These calculated values have been blurred a little, so none is exact.

In approximate r²SCAN+rVV10 with HSE06 band edges, the conduction band discontinuity ΔEc (positive if higher in SnS₂) associated with the 2D heterostructure SnS₂/WSeTe (remark: unreliable, as it has next to no gap) is -1.6 eV.
With exchange and correlation described by approximate r²SCAN with HSE06 band edges, the Schottky barrier to the valence band for ZrCr₂/6H-SiC (0001) (remark: this method failed its lab check) is 2.17 eV.
Estimated E_bind (P(Ge)[+] + Hᵢ[+] → (P(Ge)-Hᵢ)[2+], energy released on pairing) for P on Ge's site next to interstitial H in α-quartz GeO2 (P3121) (approximate PBE0): about -1.4 eV.
For vacancy-assisted diffusion of substitutional N on O sites in garnet Al₅O₁₂Y₃ (Ia3̄d, cubic, 1- charge state) (remark: At the highest saddle the closed shell isn't the lowest electronic state), the approximate r2SCAN meta-GGA migration barrier Em in the [1 1̄ 1̄] direction is about 3.2 eV.
For reference, the approximate HSE06 hybrid DFT (0/-) CTL above the VBM for the (C(B)–O(N)) defect complex in h-BN (P6₃/mmc, hexagonal) is about 5.3 eV.
Turning to the Al₀.₆₈₇₅In₀.₃₁₂₅As/GaSb₀.₅₆₂₅P₀.₄₃₇₅ heterojunction grown on In₀.₄₃₇₅Ga₀.₅₆₂₅As(001), the approximate HSE06+SOC conduction band discontinuity ΔEc (positive if higher in GaP₀.₄₃₇₅Sb₀.₅₆₂₅) amounts to -0.11 eV.
What does approximate HSE06 hybrid DFT give for the metastable (3-/4-) CTL below the CBM of the (P(Si)–Hᵢ) defect complex in zircon-type HfO₄Si (remark: some electrons of P_Si–H_i(-4) may be the host's own)? 1.12 eV.
The table lists the approximate r2SCAN meta-GGA minimum computed energy of the pair at 4.27 Å relative to the pair at its shortest separation (total charge -1) for the (Ge(Zr)–N(O)) defect complex in monoclinic O₂Zr as 0.28 eV.
